Predictions of a model fitted to DFT for known or invented materials.

[ML-r²SCAN] LaNi₄Sn₃Ru₉ (P2₁/m): modulus of rigidity = 73 GPa
[ML-r2SCAN+U] Co(CO₃)F (P2/c) (remark: without LO-TO splitting): top zone-centre optical mode = 1566 cm⁻¹
[ML-r²SCAN] Mg3Ga4Fe2 (C2/m): incompressibility = 69 GPa
[ML-r2SCAN+rVV10] PrCd (100)/NbRuSb (110) stack (remark: this method failed a lab check): work of separation = 2.59 J m-2
[ML-r2SCAN+rVV10] KTlHgSnTe₄ (I222), neutral missing thallium atom, at the Tl-rich extreme: E_form = 1.39 eV
[ML-r2SCAN+D3] As₂₈Ge₉Te₃₁Sb₃₂ glass (remark: a learned potential made the glass): estimated electronic band gap ignoring tail states = 1.01 eV
[ML-r2SCAN+rVV10 with HSE06 band edges] La₂Si₂O₇ (011) deposited on K₂S₃ (010): VBO (La₂Si₂O₇ relative to K₂S₃) = -1.97 eV
[ML-r2SCAN+rVV10] double-layer VCu₂Se₄ (remark: this method failed a lab check): work of separation = 0.338 J m-2
[ML-r2SCAN+U] SrMn(NO₄)₂ (P6/mmm): CBM effective mass = 7.8 mₑ
[ML-r²SCAN] Sc₂AlN₃ (Cmc2₁): m_h* = 1.11 mₑ
[ML-r2SCAN with HSE06 band edges] AgMg₂InS₄ (I-42m), indium antisite on the magnesium site, under the most favorable growth conditions for the defect (remark: further charges may be stable): formation energy ΔE_f with the Fermi level at the center of the bandgap = -0.02 eV
[ML-r2SCAN+rVV10] S₃₄Ga₁₉Se₄₇ glass (remark: a learned potential made the glass): Young's modulus = 18.6 GPa
[ML-r2SCAN+rVV10, without spin-orbit coupling, over all directions] InNbO₃ (C2/m): CBM effective mass = 1.18 mₑ
[an ML model of a learned potential] As₂₀Sb₁₄Ge₉Te₄₀S₁₇ glass: volumetric mass density = 4.97 g/cc
[ML-r2SCAN+rVV10] 82.4SiO₂–11.2Bi₂O₃–6.5Nb₂O₅ glass (mol%) (remark: a learned potential made the glass): Young's modulus = 56 GPa
[ML-r²SCAN] AgCu2PS4 (Pmn21), (110) surface, from the bulk band edges: E_vac − E_VBM = 5.07 eV
[ML-r2SCAN with HSE06's shift] P₉Se₆₀Te₃₁ glass (remark: a learned potential made the glass; this method failed a lab check): estimated Tauc band gap = 0.91 eV
[ML-r²SCAN] In₄Nb₇Mo₅H₂₄ (Amm2): incompressibility = 130 GPa
[ML-r²SCAN] TlGd(CO3)2 (C2/c): ε_s = 11.9
[ML-r²SCAN] Dy₇S (R-3), (3-2-12) slab: surface formation energy = 1.00 J m-2
[ML-r²SCAN] Mg6GeO8 (Fm-3m): estimated band gap E_g = 5.10 eV
[ML-r2SCAN+rVV10] Y₁₈SbTe₇Ru₃Au (I-4m2): ΔE_f = -1.03 eV/atom
[ML-r²SCAN] Al₄₄Se₃₅Te₂₁ glass (remark: a learned potential made the glass): static k value = 10.8
[ML-r2SCAN+rVV10] Ir (001) coating on bixbyite-structured Sc₂O₃ (110) (remark: this method failed a lab check): work of separation = 1.77 J m-2
[ML-HSE] NiZnCoF₆ (C2/c): optical dielectric constant = 2.39
[ML-r²SCAN] CuZnGeO₄ (P4₁22), temperature: 300: isotope-pure κ_ph at T = 300 K, averaged over directions (BTE, r2SCAN) = 13.0 W/(m K)
[ML-r2SCAN with HSE06 band edges] Hf₇ZrO₁₆ (P1), ruthenium-on-zirconium substitution, under the most favorable growth conditions for the defect (remark: further charges may be stable): formation energy ΔE_f with the Fermi level at the center of the bandgap = 1.09 eV
[ML-r²SCAN] CaV₂O₆ (I4₁/acd): estimated band gap E_g = 3.13 eV
[ML-r²SCAN] 68.7HfO₂–30.3WO₃–1La₂O₃ glass (mol%) (remark: a learned potential made the glass): static k value = 15.5
[ML-r2SCAN with HSE06's shift] 50.3HfO₂–40.4ZrO₂–9.3Ta₂O₅ glass (mol%) (remark: a learned potential made the glass; this method failed a lab check): estimated Tauc band gap = 4.97 eV
[ML-r²SCAN] Ac₂ScInO₆ (P2₁/c), (102) slab: E_vac − E_VBM = 5.50 eV
[ML-r²SCAN] largely disordered Cd3Al on amorphous HfO2 with 7 O/nm² between them (remark: a learned potential made the glass; this method failed a lab check): gate electrode EWF = 4.36 eV